ML estimates for real and hypothetical materials (not first-principles results).

## Ag3Sn/ZnTe(110) stack
ML-r2SCAN with HSE06 band edges results
remark: this method failed a lab check
Schottky barrier to the conduction band: 1.25 eV

## PtGe/O-terminated diamond(110) stack
ML-r2SCAN with HSE06 band edges results
remark: this method failed a lab check
Schottky barrier to the conduction band: 3.66 eV